Predictions of a model fitted to DFT for possibly hypothetical materials.

crystal, space group, functional, onset of direct absorption at 1 per μm [eV]
monoclinic MgMn3V4O14, No. 14, ML-r²SCAN+U shifted to the HSE06 gap, 2.69
trigonal InZr6I3Cl18, No. 154, ML-r²SCAN+rVV10 shifted to the HSE06 gap, 1.74